Rough figures, taken from calculations and perturbed at random.

For the segregation energy per defect for a Σ3(111) grain boundary in W with S for its tight atom, in a 2-fold cell, the approximate r2SCAN (Ansatz, on a learned potential's structure, mesh ang: 24, spin orbit: True) value is about -2.2 eV.
Next is Vac_Zn-Si_Ga in InGaZnO4 (No. 10, an ordered alloy), where approximate DFT-HSE06 puts the metastable transition level above valence band (+1/0) at 1.03 eV.
In the approximate DFT-HSE06 description of H_i-Vac_Si in zircon-type HfSiO4 (remark: the host may rearrange around v_Si–H_i(0)), the transition level below conduction band (0/-3) is 4.12 eV.
The predicted segregation energy (from the interior of Si0.5Ge0.5) for Cu as an interstitial at the interface of Si0.5Ge0.5 on Si(110) (1.19×10¹⁴ per cm²) (remark: the alloy is an ordered stand-in), using approximate DFT-HSE06, is about -0.18 eV.
If approximate DFT-r2SCAN is used for Mg_Al, Mg_Ga or Mg_In at the In0.5Al0.5As/In0.5Ga0.5As(001) interface (1.44×10¹⁴ per cm²), the resulting energy relative to the main interface site (in place of Ga, in the second atomic layer of In0.5Ga0.5As) is about 0.0 eV.
The predicted hole barrier from the lower sheet into the upper for a CdCl2/SrFI van der Waals heterostructure (remark: this method failed a lab check: barrier for holes), using approximate r2SCAN+rVV10 with HSE06 band edges, is 1.4 eV.
Property: segregation energy from the bulk; system: the As-for-Si substitution in layer 1 of a-Ti0.50Si0.50/Si interface sample 10 (site 2, NN: 2 Ti + 2 Si); approximate HSE06 + SOC value: about -1.0 eV.
We report the approximate r2SCAN+rVV10 with HSE06 band edges conduction offset (film less substrate) for the Ba4Ta2O9 (0001) [P63/m]/Cu3PSe4 (110) [Pmn21] heterointerface as 2.14 eV.
System: substitutional P on Ge or Si sites at the Ge/Si(110) interface (1.59×10¹⁴ per cm²); functional: approximate DFT-r2SCAN; energy relative to the main interface site (in place of Ge, in the interior of Ge): 0.02 eV.
For the Se dopant occupying Si site 1 in layer 3 of an amorphous Ti0.33(Si,Ge)0.67 contact to Si0.5Ge0.5 (3 Ge and 1 Si nearest neighbors, sample 4), approximate r2SCAN (VASP, relaxed) gives the segregation energy from the bulk as about -1.13 eV.
Q: What is the approximate DFT-r2SCAN binding energy (positive if they attract) (Li_Ga(0) + O_N(+1) → Li_Ga–O_N(+1)) for O_N-Li_Ga in GaN? A: about 1.2 eV.
Next is the Ge/Si(110) interface, where approximate DFT-HSE06 puts the conduction band offset (Ge less Si) at about 0.09 eV.
For InAsP (93.75% P)/InAsP (31.25% P), pseudomorphic on InP(001), the hole barrier from the first layer into the second at the approximate HSE06 + SOC level of theory is about -0.47 eV.
Result for B_Ge-B_Ge in zinc-blende SiGe (an ordered alloy), approximate DFT-HSE06 level, binding energy (positive if they attract) (between neutral defects): -0.6 eV.
Next is tantalum containing dissolved copper at 800 kelvin, where approximate DFT-r2SCAN puts the free energy of segregation to grain boundaries at about -1.4 eV.
Based on approximate DFT-r2SCAN, the energy relative to the main interface site (as an interstitial, in the interior of Ge) for S_Ge at the GaAs/Ge(110) heterointerface (1.46×10¹⁴ per cm²) (remark: another sort of site lies lower) is estimated at about 0.37 eV.
Note that the approximate DFT-HSE06 binding energy (positive if they attract) (between neutral defects) for C on O's site next to Ca on Al's site in α-Al2O3 (R-3c) is about 2.32 eV.
